Pnma Pd3B(001) on I41/amd TiO2(112) was studied in ML-r²SCAN+rVV10 with HSE06 band edges (remark: this method failed a lab check), where its electron Schottky barrier equals 0.26 eV.